This document contains no calculations or measurements, only machine-learned estimates of what each named method would give. Some random noise has been added.

Question: For the nearest-neighbour pair of vanadium occupying one Ga site and Te on the N sublattice in GaN, what is the neutral-state binding energy in surrogate HSE06? Answer: 0.2 eV.
Based on surrogate HSE06, the pair stabilization energy (energy saved by combining two neutral defects into a neutral complex) for Fe at a site normally held by La and a single Sb atom replacing O side by side in LaAlO3 is estimated at about 5.4 eV.
The table lists the surrogate r2SCAN best-site segregation energy (interface minus semiconductor interior) for the C49-TiSi2/SiGe(001) interface with Ru at an interstitial site (remark: an idealized interface) as -2.69 eV.
In surrogate HSE06, the overall cluster binding energy (all species neutral, positive when more stable than the fully separated parts) associated with the C3NV cluster in silicon is 4.1 eV.
